Approximate values from a learned model for possibly hypothetical materials:

ML-r2SCAN+rVV10 predicts that triclinic Ge4H3Cl3N2 [P-1] has a hole density of states mass of 3.3 m_e.
ML-r2SCAN+rVV10 with HSE06 band edges predicts that cubic Rb2S(110) on tetragonal AlInP2(112) [zincblende (110)] has a conduction offset (film less substrate) of -0.3 eV.